Surrogate-model predictions

- Bi(0001) (R-3m)/ZnTe(111)B (F-43m): ML-predicted r2SCAN+rVV10 (remark: this method failed a lab check: work of separation) work of separation W_sep 0.4 J/m²
- PbTi3O7(100) (P2_1/m)/SrN2O6(110) (Pa-3): ML-predicted r2SCAN+rVV10 work of separation W_sep 0.3 J/m²
- Fe3O4(111) (Fd-3m)/MgPd(111) (Pm-3m): ML-predicted r2SCAN+rVV10 work of separation W_sep 2.1 J/m²
- LuPd(110) (Pm-3m)/TiSb2(112) (I4/mcm): ML-predicted r2SCAN+rVV10 work of separation W_sep 2.2 J/m²
- Bi2Ir2O7(111) (Fd-3m)/Co2B(110) (I4/mcm): ML-predicted r2SCAN+rVV10 work of separation W_sep 3.2 J/m²
- Im-3m Ra(110) on Fm-3m Ag(100): ML-predicted r2SCAN+rVV10 work of separation W_sep 1.4 J/m²
- interface between Ca(001) and RhSi(110): ML-predicted r2SCAN+rVV10 (remark: this method has passed no lab check, and failed one on pairs that react) work of separation W_sep 2.3 J/m²
- NbN(10-11) (P-6m2)/PdGe(011) (Pnma): ML-predicted r2SCAN+rVV10 work of separation W_sep 2.8 J/m²
- PtGe2(101) (Pnnm)/GeSe(100) (Pnma): ML-predicted r2SCAN+rVV10 (remark: this method failed a lab check: work of separation) work of separation W_sep 0.7 J/m²
- Ti6O(0001) (P-31c)/SmRh(111) (Pm-3m): ML-predicted r2SCAN+rVV10 work of separation W_sep 3.9 J/m²
- TmIn3(110) (Pm-3m)/BeF2(01-11) (P3_121): ML-predicted r2SCAN+rVV10 (remark: this method failed a lab check: work of separation) work of separation W_sep 1 J/m²
- LiGa(111) (Fd-3m)/Na3OCl(100) (Pm-3m): ML-predicted r2SCAN+rVV10 (remark: this method failed a lab check: work of separation) work of separation W_sep 1 J/m²